Rough figures, taken from calculations and perturbed at random.

Next is the titanium-nitrogen pair (TiHf–NO) in zircon-type hafnium(IV) silicate, where approximate r2SCAN puts the (3+/2+) CTL above the VBM at about 0.19 eV.
The ideal work of separation with unrelaxed surfaces obtained with approximate r2SCAN for crystalline NbWC2 on an a-ZrO2 substrate (remark: a learned potential made the glass) is about 1.0 J m-2.
Result for the In0.5Ga0.5As/InP(001) heterojunction with an interfacial H interstitial (1.43 × 10¹⁴ atoms per square centimeter), approximate r2SCAN level, energy of segregation to the interface from within In0.5Ga0.5As: 0.05 eV.
In this work, the VBO (BiFeO3 relative to GaN) for the rhombohedral BiFeO3(11-20)/cubic GaN(110) interface at the approximate r2SCAN+rVV10 with HSE06 band edges level is about -0.8 eV.
